Surrogate-model predictions

Task: estimate the ML-estimated HSE06 result for interstitial N adjacent to the O interstitial in α-quartz SiO2 (remark: shallow levels aren't counted).
Answer: transition level below conduction band (+1/0) 5.5 eV

Task: estimate the ML-predicted HSE06 result for Y substituting for In with a single P vacancy as its nearest neighbour in cubic InP (space group F-43m).
Answer: binding energy (positive if they attract) (Fermi level at the conduction band's bottom) 0.31 eV

Q: What does estimated HSE06 give for the 1NN complex of an interstitial Be atom with an interstitial O atom in diamond-cubic Ge (space group Fd-3m) (remark: shallow levels aren't counted)?
A: The ε(+2/0) − E_V is 0.34 eV.

Task: estimate the ML-estimated HSE06 result for interstitial Li next to interstitial Li in beta-Ga2O3 (space group C2/m).
Answer: binding energy (positive if they attract) (between neutral defects) -0.19 eV

Q: What does surrogate HSE06 give for a vacant Si site beside a Na_Si substitution in β-Si3N4 (remark: shallow levels aren't counted)?
A: The 0/-1 thermodynamic level (from VBM) is 1.25 eV.

Q: What does ML-HSE06 give for O on C's site next to Zr on Si's site in 4H-SiC?
A: The binding energy (positive if they attract) (Fermi level at the conduction band's bottom) is 2.01 eV.

Task: estimate the ML-HSE06 result for W on Ga's site next to interstitial Li in wurtzite GaN (space group P63mc) (remark: shallow levels aren't counted).
Answer: CBM-referenced depth of ε(+3/+2) 1.85 eV

Q: What does ML-estimated HSE06 give for diffusing Co interstitials carrying total charge +2 in Sc2O3 (bixbyite)?
A: The migration barrier is 1.33 eV.